Surrogate-model predictions

[surrogate r2SCAN+rVV10] P42/mnm GeO2(101) covered by P4/mbm Nb3B2(111) (remark: this method failed a lab check: work of separation): work per unit area to separate the interface into two free surfaces = 4.21 J/m2
[surrogate r2SCAN+rVV10] Fm-3m ErAs(100) on Fm-3m ThGe(100): work per unit area to separate the interface into two free surfaces = 1.27 J/m2
[surrogate r2SCAN+rVV10] P4/mmm K2PtCl4(201) covered by Pc Ag2ZnSiO4(010): work per unit area to separate the interface into two free surfaces = 0.49 J/m2
[surrogate r2SCAN+rVV10] R-3m CuInO2(01-12) on R-3c Al2O3(01-12): work per unit area to separate the interface into two free surfaces = 1.17 J/m2
[surrogate r2SCAN+rVV10] P4/nmm InBi(001) on P6/mmm YCu5(10-10): work per unit area to separate the interface into two free surfaces = 1.49 J/m2
[surrogate r2SCAN+rVV10] P6/mmm HfB2(10-11) covered by Ibam V6Si5(010): work per unit area to separate the interface into two free surfaces = 3.86 J/m2
[surrogate r2SCAN+rVV10] Pm-3m TmMg(100) on Fm-3m K2S(111) (remark: this method failed a lab check: work of separation): work per unit area to separate the interface into two free surfaces = 0.47 J/m2
[surrogate r2SCAN+rVV10] Fm-3m Ag(100) on I4/mmm Tb2O2Te(103) (remark: this method failed a lab check: work of separation): work per unit area to separate the interface into two free surfaces = 1.01 J/m2
[surrogate r2SCAN+rVV10] P6/mmm MgB2(10-10) on I41md NbAs(001): work per unit area to separate the interface into two free surfaces = 5.08 J/m2
[surrogate r2SCAN+rVV10] R-3c Zr3O(10-11) covered by I4/mmm SrGa4(101): work per unit area to separate the interface into two free surfaces = 2.95 J/m2
[surrogate r2SCAN+rVV10] Fm-3m Cu(110) covered by P42/mnm TaO2(110): work per unit area to separate the interface into two free surfaces = 1.29 J/m2
[surrogate r2SCAN+rVV10] Fm-3m Ni(110) covered by I4/mmm WSi2(001): work per unit area to separate the interface into two free surfaces = 4.49 J/m2
[surrogate r2SCAN+rVV10] Fm-3m PrH2(111) covered by Fm-3m Ag(100): work per unit area to separate the interface into two free surfaces = 1.38 J/m2
[surrogate r2SCAN+rVV10] Pm-3m CuAu3(110) on Cmcm TiSi2(010): work per unit area to separate the interface into two free surfaces = 2.91 J/m2
[surrogate r2SCAN+rVV10] Cmc21 Ag2GeS3(100) covered by R-3m NiBr2(0001): work per unit area to separate the interface into two free surfaces = 0.26 J/m2
[surrogate r2SCAN+rVV10] Im-3m W(111) covered by Pm-3m LaPb3(111): work per unit area to separate the interface into two free surfaces = 2.46 J/m2